Machine-learning estimates for materials that may not exist (not first-principles results).

ML-DFT-r2SCAN gives Ba4Li3Ca2Y3N6 in Pmmm a resistivity times mean free path along worst axis of 183 ×10⁻¹⁶ Ω m².

ML-DFT-r2SCAN gives SrAg6In6 in Immm a resistivity times mean free path along worst axis of 19.7 ×10⁻¹⁶ Ω m².